| Compound | Symmetry | Case | Functional | Remark | Result |
|---|---|---|---|---|---|
| GaRb$_{2}$AgO$_{3}$ | #12 | - | ML-r2SCAN | - | electron effective mass 0.6 m_e |
| SrMg2Pd2 | I4/mmm | - | ML-r2SCAN | - | G 23 GPa |
| AgCuPd$_{4}$As | #123 | - | ML-r2SCAN | - | G 45 GPa |
| EuO$_{2}$ | #15 | S$_\text{O}$ | ML-r2SCAN with HSE06 band edges | further charges may be stable | E(+/0) - E$_{VBM}$ 1.1 eV |
| WAs | P-6m2 | (10-10) surface | ML-RPBE | - | ΔE_H (RPBE) -0.6 eV |
| Ta$_{3}$NdO$_{9}$ | #11 | - | ML-HSE06 | - | high-frequency relative permittivity 4.5 |
| hexagonal WC(11$\bar{2}$0)/hexagonal AuSn(0001) interface | - | - | ML-r2SCAN+rVV10 | this method failed a lab check | work of separation (WoS) 2.7 J m⁻² |
| TbNaCs$_{2}$Cl$_{6}$ | #225 | - | ML-HSE06 | 4f levels left out | estimated energy band gap 6.6 eV |
| junction between AlSb$_{0.375}$As$_{0.625}$ and Ge$_{0.5}$Si$_{0.5}$ on InP(001) | - | - | ML-HSE06+SOC | this method failed a lab check | valence band offset ΔE$_{v}$ (positive if lower in Si$_{0.5}$Ge$_{0.5}$) -0.5 eV |
| Ga$_{2}$MgSr$_{2}$P$_{4}$ | #12 | - | ML-r2SCAN | without LO-TO splitting | maximum zone-center phonon frequency (no LO-TO splitting) 357 cm^-1 |
| C | #194 | dilute O$_\text{C}$ | ML-r2SCAN+rVV10 | - | solution energy relative to the elemental solute 3.2 eV |
| PtK$_{2}$Br$_{4}$ | #139 | - | ML-r2SCAN+rVV10 | - | effective mass (holes) 6 m_e |
| GaSbO$_{4}$(110) | #109 | - | ML-r2SCAN+U | - | ionization potential (IP) 8.1 eV |
| junction between ZnTe$_{0.3125}$S$_{0.6875}$ and Mg$_{0.875}$Cd$_{0.125}$Se on GaAs(110) | - | - | ML-HSE06+SOC | this method failed a lab check | valence band offset ΔE$_{v}$ (positive if lower in Cd$_{0.125}$Mg$_{0.875}$Se) 0.9 eV |
| a-Sn$_{11}$Ga$_{8}$Te$_{81}$ | - | - | ML-r2SCAN with HSE06's shift | a learned potential made the glass; this method failed a lab check | estimated Tauc optical gap 0.4 eV |
| Sn2OF2 | C2/m | (113) surface, from the bulk band edges | ML-r2SCAN+rVV10 | - | ionization potential (IP) 5.5 eV |
| amorphous Zn51Hf49 oxide | - | - | ML-r2SCAN+rVV10 | a learned potential made the glass | Young's modulus (Y) 118 GPa |
| junction between In$_{0.5}$Ga$_{0.5}$As$_{0.5625}$Sb$_{0.4375}$ and GaSb$_{0.75}$As$_{0.25}$ on In$_{0.375}$Al$_{0.625}$Sb(001) | - | - | ML-HSE06+SOC | this method failed a lab check | conduction band offset ΔE$_{c}$ (positive if lower in In$_{0.5}$Ga$_{0.5}$As$_{0.5625}$Sb$_{0.4375}$) 0.2 eV |
| AlGaCuO$_{4}$ | #91 | - | ML-r2SCAN | - | total (electronic + ionic) dielectric constant 11 |
| Sc6RuGa2 | P-62m | - | ML-PBEsol | - | G 37 GPa |
| cubic NaBr(110)/cubic Xe(100) interface | - | - | ML-r2SCAN+rVV10 | this method failed a lab check | work of separation (WoS) 0.1 J m⁻² |
| AlPt$_{2}$Mn$_{2}$ | #139 | - | ML-r2SCAN | - | unscreened plasma frequency 4.3 eV |
| TiO$_{2}$ | #136 | N$_\text{O}$ | ML-HSE06 | further charges may be stable | E(+/0) - E$_{VBM}$ 0.8 eV |
| tetragonal CdSnP$_{2}$(101)/orthorhombic InGaN$_{2}$(110) [wurtzite (10-10)] junction | - | - | ML-r2SCAN+rVV10 with HSE06 band edges | - | valence band offset ΔE$_{v}$ (positive if lower in InGaN$_{2}$) 1.0 eV |
| PdTiB | #194 | - | ML-r2SCAN | - | room-temperature resistivity 42 μΩ cm |
| NiP on top of In$_{2}$AsP(001) | - | - | ML-r2SCAN | - | interfacial energy 1.1 J m⁻² |
| a-SiO$_{2}$–Au$_{3}$Cu interface | - | - | ML-r2SCAN | a learned potential made the glass; this method failed a lab check | gate electrode EWF 4.6 eV |
| Sn$_{4}$Be$_{4}$Sb$_{6}$AsP | #5 | - | ML-r2SCAN+rVV10 | without LO-TO splitting | maximum zone-center phonon frequency (no LO-TO splitting) 555 cm^-1 |
| HfTeS$_{4}$ bilayer | - | - | ML-r2SCAN+rVV10 | this method failed a lab check | reversible work of separation per unit interface area 0.26 J m⁻² |
| a-Al$_{2}$O$_{3}$–Zr$_{3}$Fe interface, interfacial oxygen 7 nm⁻² | - | - | ML-r2SCAN | a learned potential made the glass | W$_{sep}$ (unrelaxed) 2.6 J m⁻² |
| SnCd$_{12}$Zn$_{3}$Se$_{4}$S$_{12}$(010) | #7 | - | ML-r2SCAN+rVV10 | - | surface formation energy 0.5 J m⁻² |
| Ca | #229 | dilute Se solute | ML-r2SCAN | - | solution energy relative to the elemental solute -2.7 eV |